Surrogate-model predictions

Formula & Case & Functional & Binding energy (positive if they attract) (As_O(+7) + Si_Hf(0) → As_O–Si_Hf(+7)) [eV] \\
\hline
monoclinic HfO2 & As on O's site next to Si on Hf's site & surrogate HSE06 & 2.82 \\